Estimated by a model fitted to DFT

Si, pair made of a substitutional Ti atom and a substitutional Ga atom | ML-DFT-HSE06 | association energy (> 0 is attractive) for neutral pair from neutral constituents 0.41 eV
m-HfO2, pair made of a Li interstitial defect and a H interstitial defect | ML-estimated DFT-HSE06 | association energy (> 0 is attractive) for E_F at the CBM 0.06 eV
bixbyite In2O3 [Ia-3, no. 206], pair made of a Te substitutional on O and a K substitutional on In | surrogate DFT-HSE06 | association energy (> 0 is attractive) for Fermi level at the host's own trapped hole's level 3.02 eV
diamond-cubic Ge [Fd-3m], N on Ge's site next to interstitial Be | estimated DFT-HSE06 | association energy (> 0 is attractive) for E_F at the CBM 1.87 eV
alpha-quartz GeO2, pair made of a P substitutional on Ge and a Cu substitutional on Ge | surrogate DFT-HSE06 | association energy (> 0 is attractive) for (Cu_Ge-P_Ge)[-] formed from Cu_Ge[2-] + P_Ge[+] 1.84 eV
alpha-Al2O3 [R-3c], Fe on Al's site next to Li on Al's site | ML-predicted DFT-HSE06 | association energy (> 0 is attractive) for E_F at the CBM -1.39 eV
MgO, pair made of a Zn substitutional on Mg and an Y substitutional on Mg | ML-estimated DFT-HSE06 | association energy (> 0 is attractive) for (Y_Mg-Zn_Mg)[2+] formed from Y_Mg[+] + Zn_Mg[+] -0.28 eV
GaN, pair made of a Ba substitutional on Ga and an Al substitutional on Ga | ML-DFT-HSE06 | association energy (> 0 is attractive) for (Al_Ga-Ba_Ga)[-] formed from Al_Ga[0] + Ba_Ga[-] 0.14 eV
4H-SiC [P63mc], Ni on C's site next to Sc on Si's site | surrogate DFT-HSE06 | association energy (> 0 is attractive) for neutral pair from neutral constituents 1.97 eV
β-Si3N4, pair made of a Na interstitial defect and a La substitutional on Si | ML-predicted DFT-HSE06 | association energy (> 0 is attractive) for (La_Si-Na_i)[0] formed from La_Si[-] + Na_i[+] 1 eV
ZnO, pair made of a Sc substitutional on Zn and a Ge substitutional on Zn | ML-predicted DFT-HSE06 | association energy (> 0 is attractive) for neutral pair from neutral constituents 0.14 eV
HfZrO4 [Pc], C on Hf's site next to Ti on Zr's site, an ordered alloy | estimated DFT-HSE06 | association energy (> 0 is attractive) for (C_Hf-Ti_Zr)[0] formed from C_Hf[0] + Ti_Zr[0] 0.55 eV
monoclinic ZrO2, pair made of a Nb substitutional on Zr and a B substitutional on Zr | ML-DFT-HSE06 | association energy (> 0 is attractive) for E_F at the CBM -0.05 eV
low quartz (SiO2), pair made of a Si vacancy and a C substitutional on O | ML-estimated DFT-HSE06 | association energy (> 0 is attractive) for (C_O-V_Si)[0] formed from C_O[0] + V_Si[0] 6.77 eV
ZnGaInO4 [P2/m, no. 10], pair made of a H interstitial defect and a Sc substitutional on In, an ordered alloy | surrogate DFT-HSE06 | association energy (> 0 is attractive) for (Sc_In-H_i)[+] formed from Sc_In[0] + H_i[+] 0.19 eV
cubic BN, pair made of a Fe substitutional on B and an Al substitutional on B | ML-predicted DFT-HSE06 | association energy (> 0 is attractive) for neutral pair from neutral constituents -0.04 eV
2H-MoS2 [P63/mmc, no. 194], pair made of a F interstitial defect and a Mg substitutional on Mo | estimated DFT-HSE06 | association energy (> 0 is attractive) for (Mg_Mo-F_i)[-] formed from Mg_Mo[0] + F_i[-] 0.93 eV
rhombohedral LaAlO3 [R-3c], Nb on Al's site next to Ti on Al's site | estimated DFT-HSE06 | association energy (> 0 is attractive) for (Nb_Al-Ti_Al)[0] formed from Nb_Al[0] + Ti_Al[0] 0.25 eV
cubic diamond (C), pair made of a substitutional In atom and a substitutional In atom | ML-DFT-HSE06 | association energy (> 0 is attractive) for (In_C-In_C)[2+] formed from In_C[+] + In_C[+] 4.2 eV
A-type La2O3, pair made of a vanadium interstitial defect and a N substitutional on O | ML-estimated DFT-HSE06 | association energy (> 0 is attractive) for (N_O-vanadium_i)[0] formed from N_O[-] + vanadium_i[+] 0.81 eV
GaAs, pair made of a Mg substitutional on Ga and a Fe substitutional on Ga | ML-estimated DFT-HSE06 | association energy (> 0 is attractive) for E_F at the VBM 0.2 eV
rutile SnO2 [P42/mnm], C on O's site next to Ga on Sn's site | estimated DFT-HSE06 | association energy (> 0 is attractive) for (C_O-Ga_Sn)[+] formed from C_O[2+] + Ga_Sn[-] 1.75 eV
zinc-blende InP [F-43m], Ga on P's site next to Na on In's site | ML-DFT-HSE06 | association energy (> 0 is attractive) for (Ga_P-Na_In)[0] formed from Ga_P[+] + Na_In[-] 1.63 eV
CuAu-I ordered In0.5Ga0.5As [P-4m2, no. 115], pair made of an Y substitutional on In and a Mg substitutional on In, an ordered alloy | estimated DFT-HSE06 | association energy (> 0 is attractive) for E_F at the VBM -0.02 eV